According to ML-DFT-r2SCAN, the cubic Y2RhGa (210) surface [Fm-3m] has a work function of 3.26 eV.
At the ML-r²SCAN+rVV10 level, a NbN (100) contact to monolayer BiOI shows a unrelaxed work of separation of 0.69 J/m².
According to ML-DFT-r2SCAN, amorphous Zr67Sc23Si10 oxide (remark: a learned potential made the glass) has a static dielectric constant of 20.7.
According to ML-r²SCAN+rVV10, glassy germanium-tellurium-sulfur (10 at.% Ge, 29 at.% Te and 61 at.% S) (remark: a learned potential made the glass) has a formation energy of 0.01 eV/atom.
According to ML-r²SCAN with HSE06 band edges, the Sc5Si3–GaP (001) interface (remark: this method failed a lab check) has an electron barrier of 0.91 eV.
According to ML-DFT-r2SCAN, the cubic Hf4V2Cr7N11 (100) surface [Fm-3m] has a surface energy of 1.69 J/m2.
At the ML-r²SCAN+rVV10 level, Sc (0001)/NiSi (011) (MnP structure) (remark: this method failed a lab check) shows a work of separation of 3.85 J/m².
According to ML-r²SCAN+U, the (10-14) surface of NaAgMn2Cl6 [R32] has a surface energy of 0.27 J/m2.